TaS2/1L-GaSe by ML-r²SCAN+rVV10 with HSE06 band edges (remark: this method failed a lab check) -> electron barrier height 2.5 eV
Sn (100)/1L-MoSi2N4 by ML-r²SCAN+rVV10 with HSE06 band edges (remark: this method failed a lab check) -> electron barrier height 0.4 eV
MoSi2 (110)/1L-PtSe2 by ML-r²SCAN+rVV10 with HSE06 band edges (remark: this method failed a lab check) -> electron barrier height 0.8 eV
Ti3C2Cl2/1L-ZrS2 by ML-r²SCAN+rVV10 with HSE06 band edges (remark: this method failed a lab check) -> electron barrier height 0.3 eV